Estimates, from a fitted model

Table. ML-estimated formation enthalpy per atom [eV/atom].
AlLa2: -0.32
MnO6Sc2Sr: -3.19
BH3Se3: -0.21
LaIn3N4: -0.47
Al1.06Ga0.94O3: -2.91
Co3P: -0.40
BiTe2: -0.11
CF2S: -0.97